Machine-learning estimates, not calculations

| compound | symmetry | case | functional | migration barrier [eV] |
|---|---|---|---|---|
| 4H-SiC | P6$_3$mc | ruthenium–vacancy pair moving on the silicon sublattice, singly negative | estimated HSE06 | 3.85 |